# Approximate values from a learned model for possibly hypothetical materials

triclinic PdTiRb4I12O36 in P-1 | ML-DFT (r2SCAN) | electron effective mass: 11.5 m_0
K2NaTlCl6 in Pm | ML-r²SCAN+rVV10 | electron effective mass: 0.95 m_0
monoclinic Li4O3 in Pm | ML-DFT (r2SCAN) | electron effective mass: 1.15 m_0
rhombohedral SmYO2Se in R-3 | ML-DFT (r2SCAN) | electron effective mass: 0.81 m_0
orthorhombic ReU6AsO20 in P21212 | ML-r²SCAN+U | electron effective mass: 31 m_0
tetragonal Ca(OH)Br·2H2O in P4/nmm | ML-r²SCAN+rVV10 | electron effective mass: 0.43 m_0
orthorhombic Rh2RaO4 in Pmmn | ML-DFT (r2SCAN) | electron effective mass: 1.10 m_0
triclinic AlRuSi2P5 in P1 | ML-DFT (r2SCAN) | electron effective mass: 0.48 m_0
triclinic Cr2NiSrO8 in P-1 | ML-DFT (r2SCAN) | electron effective mass: 6.9 m_0
RbNd6O4(BO3)3F2 in C2/c | ML-DFT (r2SCAN) | electron effective mass: 1.97 m_0
monoclinic Al4SrO7 in C2/c | ML-DFT (r2SCAN) | electron effective mass: 0.44 m_0
monoclinic Pb2Pa8Ba3O25 in P21 | ML-HSE06 with spin-orbit coupling where it matters, over all directions | electron effective mass: 17.5 m_0